Machine-learning estimates, not calculations

[ML-predicted r2SCAN+rVV10] ErAs (100) covered by NbIr (100): work of separation = 2.86 J/m²
[ML-predicted r2SCAN+rVV10] V (110) covered by NbPd3 (101): work of separation = 4.48 J/m²
[ML-predicted r2SCAN+rVV10] P63/mmc Zr(0001) on P63/mmc Cr2AlC(10-10): work of separation = 3.28 J/m²
[ML-predicted r2SCAN+rVV10] W5Si3 (101) covered by NbAu2 (10-10): work of separation = 5.22 J/m²
[ML-predicted r2SCAN+rVV10] P42/mnm MgF2(101) on Cmcm BaPdS2(010): work of separation = 0.43 J/m²
[ML-predicted r2SCAN+rVV10] Im-3m Ta(100) on Fm-3m LuN(100) (remark: this method failed a lab check: work of separation): work of separation = 4.08 J/m²
[ML-predicted r2SCAN+rVV10] RbCaF3 (100) covered by Zn2SnO4 (001) [spinel (100)]: work of separation = 1.27 J/m²
[ML-predicted r2SCAN+rVV10] Ba2PCl (0001) covered by Zr5Si3 (0001) (remark: this method failed a lab check: work of separation): work of separation = 1.01 J/m²
[ML-predicted r2SCAN+rVV10] Fm-3m KF(100) on P-3m1 HfS2(0001): work of separation = 0.21 J/m²
[ML-predicted r2SCAN+rVV10] P63mc MoN(10-10) on Fd-3m C(100) (remark: this method failed a lab check: work of separation): work of separation = 5.83 J/m²
[ML-predicted r2SCAN+rVV10] MgSb2O6 (001) covered by InGaO3 (10-12): work of separation = 1.89 J/m²
[ML-predicted r2SCAN+rVV10] In (101) covered by Ni3Si (110): work of separation = 3.14 J/m²
[ML-predicted r2SCAN+rVV10] LuS (100) covered by YbIn (110): work of separation = 1.32 J/m²
[ML-predicted r2SCAN+rVV10] CuZn (110) coating on NaF (110) (remark: this method failed a lab check: a work of adhesion's change between two substrates): work of separation = 0.56 J/m²
[ML-predicted r2SCAN+rVV10] ZnSb2O6 (100) covered by BaNiF6 (11-20): work of separation = 0.39 J/m²
[ML-predicted r2SCAN+rVV10] BP (111)B covered by AgScO2 (0001): work of separation = 2.37 J/m²